At the ML-DD-RSH-CAM level, the point defect Ni_Ca in calcium tin arsenide (Ca5Sn2As6) in Pbam, orthorhombic (remark: further charges may be stable) shows a trap level Et − Ev (-1/0) of 0.42 eV. According to ML-hybrid DFT (HSE06), the point defect v_O in lanthanum gallium oxide (LaGaO3) in Cmcm, orthorhombic (remark: further charges may be stable) has a trap level Et − Ev (-1/0) of 5.08 eV. At the ML-DD-RSH-CAM level, the point defect Zn_Ta in lithium tantalum oxide (LiTaO3) in R3c, rhombohedral (remark: further charges may be stable) shows a trap level Et − Ev (-1/0) of 2.25 eV. According to ML-hybrid DFT (HSE06), Ag vacancy in HfIn4NiAg4Hg2S13 in P21/c (remark: further charges may be stable) has a trap level Et − Ev (-1/0) of 0.07 eV. According to ML-hybrid DFT (HSE06), the point defect Hg_O in Sn(SeO3)2 in P2_1/c, monoclinic (remark: further charges may be stable) has a trap level Et − Ev (-1/0) of 3.76 eV. According to ML-hybrid DFT (HSE06), the point defect Ga_As in MnGa15As15Te in R3m, rhombohedral (remark: further charges may be stable) has a trap level Et − Ev (-1/0) of 0.34 eV. According to ML-DD-RSH-CAM, the point defect Al_Ga in barium lanthanum gallium oxide (BaLaGaO4) in I-4, tetragonal (remark: further charges may be stable) has a trap level Et − Ev (-1/0) of 6.34 eV. According to ML-hybrid DFT (HSE06), the point defect F_O in SrSnTeO6 in P312, trigonal (remark: further charges may be stable) has a trap level Et − Ev (-1/0) of 3.66 eV. According to ML-r2SCAN with HSE06 band edges, the point defect Mg_Ga in ordered Ga0.5Al0.5P in I-42d, tetragonal (remark: further charges may be stable) has a trap level Et − Ev (-1/0) of 0.06 eV. According to ML-r2SCAN with HSE06 band edges, the point defect Li_Mg in norsethite BaMg(CO3)2 in R-3c, rhombohedral (remark: further charges may be stable) has a trap level Et − Ev (-1/0) of 1.47 eV. At the ML-r2SCAN+rVV10 with HSE06 band edges level, the point defect N_Se in MgGa2Se2S2 in R-3m, rhombohedral (remark: further charges may be stable) shows a trap level Et − Ev (-1/0) of 0.62 eV. At the ML-hybrid DFT (HSE06) level, the point defect N_Se in bismuth magnesium selenide (Bi2MgSe4) in R-3m, rhombohedral (remark: further charges may be stable) shows a trap level Et − Ev (-1/0) of 0.00 eV. At the ML-r2SCAN with HSE06 band edges level, the point defect O_i in Ca2SiO4 in Cmc2_1, orthorhombic (remark: further charges may be stable) shows a trap level Et − Ev (-1/0) of 2.59 eV. At the ML-hybrid DFT (HSE06) level, the point defect Sb_Te in potassium copper telluride (KCu3Te2) in C2/m, monoclinic (remark: further charges may be stable) shows a trap level Et − Ev (-1/0) of 0.07 eV. At the ML-r2SCAN with HSE06 band edges level, the point defect Mn_Ti in orthorhombic La2TiO5 (remark: further charges may be stable) shows a trap level Et − Ev (-1/0) of 2.55 eV. According to ML-hybrid DFT (HSE06), the point defect F_Te in ruthenium telluride (RuTe2) in Pnnm, orthorhombic (remark: further charges may be stable) has a trap level Et − Ev (-1/0) of 0.39 eV.